According to ML-r²SCAN, a-Ca₇₅Cu₁₃Ti₁₂ (remark: a learned potential made the glass) has a formation energy of 0.11 eV/atom.

At the ML-r2SCAN+rVV10 level, non-crystalline P₀.₅₇Ba₀.₄₃O₁.₈₅₅ (remark: a learned potential made the glass) shows a formation energy of -2.81 eV/atom.

According to ML-r2SCAN+rVV10, non-crystalline Sn₀.₈Y₀.₁₂Ge₀.₀₈O₁.₉₄ (remark: a learned potential made the glass) has a formation energy of -1.96 eV/atom.

At the ML-r2SCAN+rVV10 level, amorphous Ge29Se24Te47 (remark: a learned potential made the glass) shows a formation energy of -0.02 eV/atom.